ML estimates for possibly hypothetical materials (not first-principles results).

According to ML-r2SCAN+rVV10, Sr14Sn3P12 (space group P1, #1) has an electron effective mass of 1.8 m_e.
At the ML-DFT-PBEsol level, CaMg2RuH8 (space group P-3m1, #164) shows an estimated band gap of 2.4 eV.
At the ML-r2SCAN+rVV10 with HSE06 band edges level, a ZrTe2 (0001)/K2PtS2 (001) Schottky contact (remark: this method failed a lab check) shows an electron barrier of 1.9 eV.
According to ML-DFT-r2SCAN, amorphous Ge68S14Se13Te5 (remark: a learned potential made the glass) has a static dielectric constant of 23.
According to ML-DFT-r2SCAN, Hf2AlW3 (space group R-3m, #166) has an estimated band gap of 0.0 eV.
According to ML-DFT-r2SCAN, a (001)-oriented ZrBeAs2 surface (space group Pmmn, #59) has a work function of 5.1 eV.
At the ML-DFT-r2SCAN level, CeTh2B6C3 (space group R-3m, #166) shows a shear modulus of 130 GPa.
According to ML-r2SCAN+rVV10, the interface between NiAl (110) and TiSi2 (111) (C54 structure) (remark: this method failed a lab check) has a work of separation of 2.5 J/m².
According to ML-DFT-r2SCAN, TaCo3Ni24 (space group C2/m, #12) has a bulk modulus of 220 GPa.
According to ML-DFT-r2SCAN, Sr2HfPd3Sb4 (space group P-4m2, #115) has a bulk modulus of 77 GPa.
At the ML-DFT-r2SCAN level, Mo3Co on amorphous SiO2 (remark: a learned potential made the glass) shows a unrelaxed work of separation of 1.7 J/m².
At the ML-DFT-r2SCAN level, Gd6Al9SiO23N (space group C2, #5) shows an electron effective mass of 11 m_e.
According to ML-r2SCAN with hybrid band edges, a-AlPrO3 on top of 4H-SiC (remark: a learned potential made the glass; this method failed a lab check; 4f levels left out) has an electron barrier of 0.7 eV.
According to ML-DFT-HSE06, LiMgSiO3(OK) (space group P2_1, #4) has an estimated band gap of 6.1 eV.
According to ML-r2SCAN+rVV10, amorphous Ta0.72Mg0.28OxNy (N/(N+O) = 0.57) (remark: a learned potential made the glass) has a density of 8.0 g/cm³.
At the ML-r2SCAN+rVV10 level, the 1L-HfS2/Zr (0001) interface shows a unrelaxed work of separation of 2.9 J/m².